Machine-learning estimates, not calculations

[ML-HSE06 hybrid DFT] ordered Hf₀.₅Zr₀.₅O₂ [Pc, no. 7], Si–N complex (Si_O–Nᵢ), compositionally ordered alloy: association energy (energy cost of separating the pair) for (Si_O–Nᵢ) (q = -3) formed from Si_O (q = -2) + Nᵢ (q = -1) = 0.17 eV